ML estimates for real and hypothetical materials (not first-principles results):

Q: What does an ML model of a dielectric-dependent hybrid + spin-orbit coupling give for the SrSnO3/NaSbO3 heterojunction grown on PrScO3(001) (remark: this method failed a lab check)?
A: The hole barrier from the first layer into the second is -0.1 eV.

Task: estimate the ML-r²SCAN+rVV10 result for a (10-1)-oriented surface of C6H10S2 (No. 14).
Answer: surface energy 0.1 J/m2

Task: estimate the ML-HSE06 + spin-orbit coupling result for the AlxGa1−xP (x = 0.9375)/InxGa1−xP (x = 0.4375) heterojunction grown on GaAs(001) (remark: this method failed a lab check).
Answer: hole barrier from the first layer into the second -0.4 eV

Q: What does ML-r²SCAN+rVV10 give for a two-layer BiTe2O5(OH) slab (remark: this method failed a lab check)?
A: The work of separation is 0.41 J/m².

Task: estimate the ML-r²SCAN result for a (101)-oriented surface of Zr2PtGa (No. 11).
Answer: work function 3.9 eV

Task: estimate the ML-r²SCAN result for the (221) surface of Zn6RhGe (Pm-3).
Answer: work function 4.3 eV

Q: What does ML-r²SCAN give for WAlCoP3 (No. 115)?
A: The shear modulus is 79 GPa.

Q: What does ML-r²SCAN give for Cs3Li2Lu3SnO9 (No. 141)?
A: The electronic permittivity by r2SCAN is 3.6.

Q: What does ML-r²SCAN+rVV10 with HSE06 band edges give for Pm-3m LaAlO3(110) on Pm-3m BaSnO3(100)?
A: The valence offset (film less substrate) is 0.1 eV.

Task: estimate the ML-r²SCAN+rVV10 result for melt-quenched amorphous 85.7ZrO2–14.3Ta2O5 (mol%) (remark: a learned potential made the glass).
Answer: density 6.3 g/cm³

Q: What does ML-r²SCAN+rVV10 give for Tl3Ga3P4Se2 (No. 115)?
A: The formation energy is -0.3 eV/atom.

Task: estimate the ML-r²SCAN+rVV10 result for an isolated Mg impurity in Sb (No. 166).
Answer: heat of solution from its element 0.0 eV